Estimates, from a fitted model

For each compound: ML-estimated Debye θ [K]; ML-estimated polycrystalline bulk modulus [GPa]; ML-estimated formation energy [eV/atom]; ML-estimated volume per atom V₀ [Å³]; ML-estimated modulus of rigidity [gigapascals]
AgSrAsO4 is 310 76 -1.9 14.62 28.9
Sr2CrRuO6 is 452 158 -2.4 11.81 71
tetragonal Mn4SiCo (P4/mcc) is 508 147 -0.25 12.04 96
hexagonal Pd0.99Se0.0155Te0.2945Bi0.7 (P63/mmc) is 165 91 -0.37 21.4 22.8
Y4B23Pd6 is 601 194 -0.52 10.12 113
NiB2F8 is 388 25.5 -2.8 11.33 22.5
Nd2PrN is 205 54 -0.77 26.0 27.2
Ga7Hf3 is 324 111 -0.48 17.37 69